# Properties predicted by machine learning for possibly hypothetical materials

ML-r²SCAN+rVV10 gives Na(110) on WO3(001) (monoclinic tungsten trioxide structure) (remark: this method failed a lab check) an interfacial work of separation of 1.91 J m⁻².

ML-r²SCAN+rVV10 gives Ce2H6S (space group Pbcn) a hole eff. mass of 5.9 mₑ.

ML-r²SCAN+rVV10 with HSE06 band edges gives P63/mmc Nb2AlC(10-10)/Fm-3m Rb2TeCl6(111) (remark: this method failed a lab check) an n-type SBH of 0.55 eV.

ML-r²SCAN+rVV10 gives Gd2SeCl2 (space group R-3m) an estimated energy band gap of 0.00 eV.

ML-r²SCAN+rVV10 predicts that bilayer TaNiTe3 (remark: this method failed a lab check) has a work of adhesion of 0.351 J m⁻².

ML-r²SCAN predicts that the Co_Si + Si_Co antisite pair in Co2HfSi2 (space group I4/mmm) (charge: 0) has a defect formation energy E_form of a closely spaced antisite pair of 2.80 eV.

ML-r²SCAN+rVV10 gives BaTiBiClO4 (space group P-1) a K_0 of 43.5 GPa.

ML-r²SCAN on a learned potential's paths gives vacancy-mediated Co self-diffusion in Co2Se3 (space group Pbcn) (path: the easiest) an activation barrier for hopping of 1.92 eV.